Estimates, from a fitted model

Table. ML-estimated heat conductivity [W m⁻¹ K⁻¹].
TaFeP, 9.4
BaGa2SiSe6, 0.65
LiLaSe2, 1.71
Zn0.91Cd0.09Te (space group F-43m, #216), 5.0
Mg3Ga2C3O12, 3.97
LiInSc4O8, 4.98
Rb2Hg2PtBr8, 0.331
MgSn0.02Si0.98N2Y0.02O0.03, 13.8
Y2Zr2O7, 2.21
MnH4O2F2, 1.98
Ti1.007S1.8Te0.2, 2.41
YbH5C4SN2O7 (space group P21/c), 2.36
RbAg2I3, 0.164
Ce0.56Zr0.56Ir0.98Sb0.9, 2.56
Cd2As, 1.70
In2.085S2.4Se0.6, 1.63